Fm-3m CaS(100) on P-3m1 Mg3Nb6O11(11-20) | ML-r²SCAN+rVV10 | interface dipole: -0.6 eV